| formula | space group | functional | result |
|---|---|---|---|
| Sr3SnS4 | Ibca, #73 | ML-r²SCAN+rVV10 shifted to the HSE06 gap | predicted onset above band gap 0.025 eV |
| Ba2Ac2Te5 | P-3m1, #164 | ML-r²SCAN+rVV10 shifted to the HSE06 gap | refractive index at 589 nm (across c) 2.79 |
| La3Y3InPt8 | P1, #1 | ML-DFT-r2SCAN | reflectance (550 nm) 48.0 % |
| Sr2YCuIn4 | Amm2, #38 | ML-DFT-r2SCAN | hydrostatic bulk modulus 44 GPa |